Estimated by a model fitted to DFT

formula & method & remark & interfacial work of separation [J/m²] \\
\hline
Pd(111) on ZrN(110) (rock salt structure) & estimated r²SCAN+rVV10 & this method has passed no lab check, and failed one on pairs that react & 3.82 \\
In(101) on rock salt-structured NaF(110) & estimated r²SCAN+rVV10 & this method failed a lab check: a work of adhesion's change between two substrates & 0.44 \\
P63/m Nb3Se4(10-10) on R-3m Pt3Te4(0001) & estimated r²SCAN+rVV10 & - & 0.97 \\
Fd-3m LiGa(111) on P6222 NbSi2(0001) & estimated r²SCAN+rVV10 & - & 1.47 \\
Ti2InN(0001) on a K(110) substrate & estimated r²SCAN+rVV10 & - & 0.99 \\
P-3m1 SrZn2As2(0001) on R-3m Bi2Te2Se(0001) & estimated r²SCAN+rVV10 & - & 0.49 \\
ScB2(0001) on a Mo2B(101) substrate & estimated r²SCAN+rVV10 & - & 5.73 \\
Pm-3n W(111) on P6/mmm YbSi2(11-20) & estimated r²SCAN+rVV10 & - & 4.36 \\